Surrogate-model predictions

With surrogate HSE06, we obtain for one Y atom in place of a host Hf atom as a nearest neighbour of F at an interstitial site in HfO2 (Pca21) a binding energy when E_F lies at the conduction band's bottom of 0.23 eV.
Calculations on Te occupying one C site next to Cl on the C sublattice in 4H-SiC (P63mc) with ML-predicted HSE06 yield a pair binding energy (Cl_C(+1) + Te_C(+1) → Cl_C–Te_C(+2)) of 0.23 eV.